ML-r2SCAN+rVV10 gives CuP$_{2}$Se$_{6}$ (#164) an estimated VBM–CBM gap of 0.0 eV.